# Neural-network predictions for possibly hypothetical materials

a-Al$_{28.7}$Ta$_{8.1}$O$_{63.2}$ by ML-r2SCAN+rVV10 (remark: a learned potential made the glass) => ΔE$_{form}$ -3.17 eV atom⁻¹
P-3m1 BaMg2P2(0001) on R-3m Ba2PCl(10-14) by ML-r2SCAN+rVV10 (remark: this method failed a lab check) => work of separation per unit area 0.93 J m-2